Estimated by a model fitted to DFT

* Bi(01-12) on BaI2(100): ML-r2SCAN+rVV10 (remark: this method failed a lab check: work of separation) work of separation 0.21 J m-2